Values estimated by a neural network for known or invented materials (not simulated directly).

When Cr3Ta on top of a-HfO2, with 7 interfacial O atoms per nm² is calculated with ML-r²SCAN (remark: a learned potential made the glass; this method failed a lab check), the effective work function is 4.34 eV.
When amorphous Ga13Ge3S84 is calculated with ML-r²SCAN with HSE06's shift (remark: a learned potential made the glass; this method failed a lab check), the predicted optical band gap (Tauc) is 2.08 eV.
When the interface of PbTiO3 with YScO3, coherently strained to (001)-oriented LaAl0.75In0.25O3 is calculated with an ML model of a dielectric-dependent hybrid + spin-orbit coupling (remark: this method failed a lab check), the conduction band offset (YScO3 relative to PbTiO3) is 3.33 eV.
We ran ML-r²SCAN on KCaCdAlS4 (P-1) and found that its ΔHf is -1.51 eV/atom.
When monoclinic HAsO3 (arsenenic acid) (C2/c) is calculated with ML-PBEsol, the predicted bandgap is 2.88 eV.
We ran ML-r²SCAN on rhombohedral Cd3 F3 O4 P1 (R3) (remark: without LO-TO splitting) and found that its maximum zone-center phonon frequency (no LO-TO splitting) is 1032 1/cm.
When amorphous Zn58P29Si13 oxide is calculated with ML-r²SCAN+rVV10 (remark: a learned potential made the glass), the E is 70 GPa.
When hexagonal Ge1 Sb1 Sm2 (P-62m) is calculated with ML-r²SCAN, the ΔHf is -1.13 eV/atom.
We ran ML-r²SCAN+rVV10 on amorphous Ta20In80 (remark: a learned potential made the glass) and found that its formation energy is 0.14 eV/atom.
We ran ML-r²SCAN on hexagonal Co24 Fe6 Rh5 (P63mc) and found that its shear modulus of elasticity is 84 GPa.
We ran ML-r²SCAN+rVV10 with HSE06 band edges on Pt(001) on Y2Si2O7(111) (thortveitite structure) and found that its Schottky barrier to the conduction band is 3.26 eV.
We ran ML-HSE06 + spin-orbit coupling on the interface of AlAs1−xSbx (x = 0.375) with In0.25Al0.75As0.5Sb0.5, coherently strained to (001)-oriented GaP0.25Sb0.75 (remark: this method failed a lab check) and found that its conduction band offset (In0.25Al0.75As0.5Sb0.5 relative to AlAs0.625Sb0.375) is 0.23 eV.
We ran ML-r²SCAN on triclinic Au1 F5 Zn1 (P-1) (calculated at 300 K) and found that its κ_lat without phonon-isotope scattering is 2.41 W/(m·K).
We ran ML-r²SCAN with HSE06 band edges on an O-site vacancy in rhombohedral B2 Ba1 O6 Sn1 (R-3) (under the most favorable growth conditions for the defect) (remark: further charges may be stable) and found that its E_form (EF at midgap) is 2.01 eV.
We ran ML-HSE06 on Cl on O's site in BaCdZn2O2S2 (P3m1) (remark: further charges may be stable) and found that its (1+/0) thermodynamic transition level above the valence band edge is 2.79 eV.
When amorphous Ta49Y33Hf11Sr7 oxide is calculated with ML-r²SCAN+rVV10 (remark: a learned potential made the glass), the mass per unit volume is 7.19 g/cm3.
We ran ML-HSE06 on Pd at the O position in tetragonal Ir1 Li3 O3 (P42/mnm) (remark: further charges may be stable) and found that its (0/1−) thermodynamic transition level above the valence band edge is 1.51 eV.
We ran ML-r²SCAN on the (110) surface of Ca4Al2O9 (Imm2) (from the bulk band edges) and found that its ionization energy is 5.05 eV.
When V_S migration in monoclinic ordered SnSe0.5S1.5 (Cm) (ion charge: 2, path: the easiest) is calculated with ML-HSE06 on a learned potential's paths, the migration barrier is 1.19 eV.
When orthorhombic Ga6 La4 O15 (Ima2) (calculated at 300 K) is calculated with ML-r²SCAN, the κ_lat without phonon-isotope scattering is 1.11 W/(m·K).
When tetragonal B2 Ir1 La2 N2 Rh1 (P-4m2) is calculated with ML-r²SCAN, the shear modulus of elasticity is 77 GPa.
When monoclinic Ce1 Cl1 Te1 (P21/c) is calculated with ML-r²SCAN+rVV10, the me* is 21.6 m_e.
When crystalline W3YN4 on top of a-ZrO2, with 2 interfacial O atoms per nm² is calculated with ML-r²SCAN (remark: a learned potential made the glass), the unrelaxed W_sep is 3.70 J/m^2.
When Co(10-10)/ML Sb2Te3 is calculated with ML-r²SCAN+rVV10 with HSE06 band edges (remark: this method failed a lab check), the Schottky barrier to the conduction band is -0.26 eV.
We ran ML-r²SCAN+rVV10 on a (001)-oriented surface of orthorhombic TaOF3 (tantalum oxide trifluoride) (P212121) and found that its surface formation energy is 0.46 J/m^2.
We ran ML-r²SCAN+rVV10 on tetragonal Cl5 I1 Mn1 Rb2 Tl1 (P4/mmm) and found that its shear modulus of elasticity is 10.3 GPa.
When cubic LaH2(111) on top of cubic Ge(111) is calculated with ML-r²SCAN+rVV10 (remark: this method failed a lab check), the work of separation (WoS) is 1.97 J/m^2.
When amorphous Si0.55Y0.27Al0.1Ti0.08O0.984N0.554 is calculated with ML-r²SCAN (remark: a learned potential made the glass), the predicted bandgap with tail states is 2.47 eV.
We ran ML-r²SCAN+rVV10 on amorphous 38.9Ta2O5–61.1BaO (mol%) (remark: a learned potential made the glass) and found that its E is 56 GPa.
When Mg at the Ga position in cubic ordered In0.25Ga0.75P (P-43m) is calculated with an ML model of the study of a defect (r²SCAN, against HSE06's band edges) (remark: further charges may be stable), the formation energy of the defect with the Fermi level at mid-gap, under growth conditions that favour it is 0.22 eV.
We ran ML-HSE06, on the structure from r²SCAN on orthorhombic O12 Te3 Tl2 (Pbcn) and found that its ε∞ (HSE06) is 3.71.
When crystalline AgMo on amorphous ZrO2 is calculated with ML-r²SCAN (remark: a learned potential made the glass; this method failed a lab check), the effective work function is 3.88 eV.